# Estimates from a network trained on simulations for known or invented materials (not simulated directly)

We ran ML-r2SCAN meta-GGA on the tantalum aluminum nitride Ta₃Al₂N (No. 213) and found that its α_V/3 at 300 K is 6.5 ppm/°C.

When Zn₂GeSiP₄ (No. 82) is calculated with ML-r²SCAN, quasi-harmonic to first order, the r²SCAN orientation-averaged coefficient of linear thermal expansion at 300 K is 5.7 ppm/°C.

We ran ML-r2SCAN meta-GGA on Ni2Pt2H (P4/mmm) and found that its α_V/3 at 300 K is 11.1 ppm/°C.

We ran ML-r2SCAN meta-GGA on Ca₃GeO (No. 221) and found that its α_V/3 at 300 K is 14.7 ppm/°C.

When RhS (Pnma) is calculated with ML-r2SCAN meta-GGA, the α_V/3 at 300 K is 9.5 ppm/°C.

When the titanium zinc antimonide Ti₁₂Zn₃Sb (No. 47) is calculated with ML-r²SCAN, quasi-harmonic to first order, the r²SCAN orientation-averaged coefficient of linear thermal expansion at 300 K is 9.4 ppm/°C.

We ran ML-r²SCAN, quasi-harmonic to first order on YHfAu2InSn (P-4m2) and found that its r²SCAN orientation-averaged coefficient of linear thermal expansion at 300 K is 9.0 ppm/°C.

When Ba4FeNbO8 (Cmmm) is calculated with ML-r²SCAN, quasi-harmonic to first order, the r²SCAN orientation-averaged coefficient of linear thermal expansion at 300 K is 11.9 ppm/°C.

We ran ML-r²SCAN, quasi-harmonic to first order on the calcium cadmium oxide CaCdO₂ (No. 96) and found that its r²SCAN orientation-averaged coefficient of linear thermal expansion at 300 K is 9.1 ppm/°C.

When LaY₃Zr₄Sc₄O₂₀ (No. 36) is calculated with ML-r²SCAN, quasi-harmonic to first order, the r²SCAN orientation-averaged coefficient of linear thermal expansion at 300 K is 7.3 ppm/°C.

We ran ML-r2SCAN meta-GGA on the barium strontium tungsten oxide Ba₂SrWO₆ (No. 12) and found that its α_V/3 at 300 K is 9.2 ppm/°C.

When ZrRhCu intermetallic (No. 62) is calculated with ML-r2SCAN meta-GGA, the α_V/3 at 300 K is 10.3 ppm/°C.